Learned estimates of DFT results for real and hypothetical materials (not simulated directly)

With ML-r2SCAN+rVV10, we obtain for HfSiS/single-layer WSSe (S side down) an unrelaxed interfacial cleavage energy of 0.3 J/m².
With ML-r2SCAN+rVV10, we obtain for graphite/single-layer SnO an unrelaxed interfacial cleavage energy of 0.2 J/m².
With ML-r2SCAN+rVV10, we obtain for Sb(01-12)/single-layer Bi2Te3 an unrelaxed interfacial cleavage energy of 0.3 J/m².
Calculations on Pd(111)/single-layer α-In2Se3 (octahedral In down) with ML-r2SCAN+rVV10 yield an unrelaxed interfacial cleavage energy of 1.6 J/m².
With ML-r2SCAN+rVV10, we obtain for Bi(01-12)/single-layer HfSe2 an unrelaxed interfacial cleavage energy of 0.3 J/m².
Calculations on Sn(100)/single-layer MoSSe (Se side down) with ML-r2SCAN+rVV10 yield an unrelaxed interfacial cleavage energy of 0.4 J/m².
With ML-r2SCAN+rVV10, we obtain for Td-WTe2/single-layer arsenene an unrelaxed interfacial cleavage energy of 0.3 J/m².
Calculations on AuIn2(111)/single-layer WSSe (S side down) with ML-r2SCAN+rVV10 yield an unrelaxed interfacial cleavage energy of 0.4 J/m².
Calculations on monolayer GaTe on Re(0001) with ML-r2SCAN+rVV10 yield an unrelaxed interfacial cleavage energy of 1.2 J/m².
With ML-r2SCAN+rVV10, we obtain for NiSi2(110)/single-layer Bi2Se3 an unrelaxed interfacial cleavage energy of 0.4 J/m².
With ML-r2SCAN+rVV10, we obtain for Ti(0001)/single-layer GeSe an unrelaxed interfacial cleavage energy of 5.0 J/m².
With ML-r2SCAN+rVV10, we obtain for NbSe2/single-layer MoSi2N4 an unrelaxed interfacial cleavage energy of 0.3 J/m².
With ML-r2SCAN+rVV10, we obtain for Pb(100)/single-layer GaTe an unrelaxed interfacial cleavage energy of 0.3 J/m².
With ML-r2SCAN+rVV10, we obtain for NiAl(110)/single-layer HfS2 an unrelaxed interfacial cleavage energy of 0.6 J/m².
With ML-r2SCAN+rVV10, we obtain for TaS2/single-layer α-In2Se3 (octahedral In down) an unrelaxed interfacial cleavage energy of 0.3 J/m².
Calculations on monolayer MoSSe (S side down) on Ti3C2Cl2 with ML-r2SCAN+rVV10 yield an unrelaxed interfacial cleavage energy of 0.3 J/m².
Calculations on NiAl(110)/single-layer TiS3 with ML-r2SCAN+rVV10 yield an unrelaxed interfacial cleavage energy of 1.1 J/m².
Calculations on CoSi2(111)/single-layer SnS2 with ML-r2SCAN+rVV10 yield an unrelaxed interfacial cleavage energy of 0.9 J/m².
With ML-r2SCAN+rVV10, we obtain for monolayer HfS2 on Cd(10-10) an unrelaxed interfacial cleavage energy of 0.4 J/m².
Calculations on Pb(111)/single-layer SnS2 with ML-r2SCAN+rVV10 yield an unrelaxed interfacial cleavage energy of 0.5 J/m².
Calculations on Pb(100)/single-layer arsenene with ML-r2SCAN+rVV10 yield an unrelaxed interfacial cleavage energy of 0.4 J/m².
Calculations on IrTe2/single-layer PtSe2 with ML-r2SCAN+rVV10 yield an unrelaxed interfacial cleavage energy of 0.4 J/m².
With ML-r2SCAN+rVV10, we obtain for VSe2/single-layer InSe an unrelaxed interfacial cleavage energy of 0.2 J/m².
Calculations on Pt(110)/single-layer h-BN with ML-r2SCAN+rVV10 yield an unrelaxed interfacial cleavage energy of 0.7 J/m².